Surrogate-model predictions

Task: estimate the surrogate r²SCAN+rVV10 result for fluorite-type PtIn₂ (110) deposited on cubic Ir₃Ge₇ (110).
Answer: work of separation (WoS) 2.25 J/m²

Task: estimate the surrogate r²SCAN+rVV10 result for tetragonal boron arsenate (100) deposited on orthorhombic aluminum tantalate (010).
Answer: work of separation (WoS) 0.66 J/m²

Q: What does surrogate r²SCAN+rVV10 give for tetragonal strontium molybdate (001) deposited on rhombohedral neodymium aluminate (011̄2)?
A: The work of separation (WoS) is 1.37 J/m².

Q: What does surrogate r²SCAN+rVV10 give for P-31c Ti6O(0001) on I4/mmm In(101)?
A: The work of separation (WoS) is 2.76 J/m².

Task: estimate the surrogate r²SCAN+rVV10 result for I4/mcm Co2B(101) on C2/m MgV2O6(001) (remark: this method failed a lab check: work of separation).
Answer: work of separation (WoS) 1.49 J/m²

Q: What does surrogate r²SCAN+rVV10 give for bcc tantalum (110) deposited on orthorhombic BaAg₂ (112)?
A: The work of separation (WoS) is 2.18 J/m².

Q: What does surrogate r²SCAN+rVV10 give for B2 YAg (110) deposited on silicon carbide (110) (F4̄3m) (remark: this method failed a lab check: work of separation)?
A: The work of separation (WoS) is 2.82 J/m².

Task: estimate the surrogate r²SCAN+rVV10 result for tetragonal copper dialuminide (101) deposited on trigonal MgAl₂C₂ (0001) (remark: this method failed a lab check: work of separation).
Answer: work of separation (WoS) 1.55 J/m²